Estimates, from a fitted model

# ML-estimated fundamental gap [eV]
Mg0.9Ba0.1CdTe2 (Pmn21, orthorhombic) is 2.28
K0.75Na2.25MoClO4 (P4/nmm, tetragonal) is 4.58
WSe4Cl6 is 1.88
InN4W is 1.97
Li2TeCl2Br4 is 2.48
Tl2Sn3HgS8 is 1.95
Gd2Zr2Se0.4S1.6O5 is 2.86
barium sulphite (BaSO3) is 5.89
Li3N0.94P0.06 is 2.19
KTiAsS5 is 1.53
NaAg3(TeO3)2 is 2.92
B0.8La1.2O3 is 5.78
Ga0.4Al0.6Sb is 1.31
GaSb2S4Cl is 1.93
ZrSiSe4 is 1.63
Ga2InS3.465Te0.035 is 2.54
Na2ZnSi2S6 is 3.72
MnCr2Se4 is 1.13
Tl2Ge(AsS3)2 (P-3, trigonal) is 1.94
Fe0.9V0.1F2 is 4.61
P-31c CuSbP2S6 is 1.70
CsSb3P2Se8 (Pna21, orthorhombic) is 1.68
Ca2CdSO6 (P21/c, monoclinic) is 4.97
Cu3I2O2 is 1.29